Surrogate-model predictions

surrogate r2SCAN+rVV10 run on Pm-3m Sc3InN(110) on P213 PdGa(110) finished: ideal work of separation = 3.03 J m-2
surrogate r2SCAN+rVV10 run on film of cubic Ca(111) on cubic V(110) finished: ideal work of separation = 2.24 J m-2
surrogate r2SCAN+rVV10 run on film of cubic SrS(100) on cubic K2SnCl6(100) finished: ideal work of separation = 0.19 J m-2
surrogate r2SCAN+rVV10 run on film of cubic HfRu(110) on orthorhombic Ru5Si3(110) finished: ideal work of separation = 4.48 J m-2